Machine-learning estimates, not calculations

Calculations on I4/mcm Hf$_2$Si (101) on Pca2$_1$ HfO$_2$ (100) with estimated r²SCAN+rVV10 (remark: this method failed a lab check: work of separation) yield a work of separation per unit area of 2.1 J/m^2.